| Formula | Theory | Remark | Work of separation per unit area [J m-2] |
|---|---|---|---|
| Pm-3m TmIn3(110) on Im-3m Mo(110) | ML-r2SCAN+rVV10 | this method failed a lab check | 2.95 |
| bcc Ta(111)/hexagonal Sm(0001) stack, lattice match 2 | ML-r2SCAN+rVV10 | this method failed a lab check | 3.09 |
| tetragonal AlInAs2(001) [zincblende (100)]/tetragonal Mo5Ge3(110) stack, lattice match 3 | ML-r2SCAN+rVV10 | this method failed a lab check | 2.13 |
| TiSi2(001) [Fddd]/tetragonal MgSiAs2(101) stack | ML-r2SCAN+rVV10 | this method failed a lab check | 1.59 |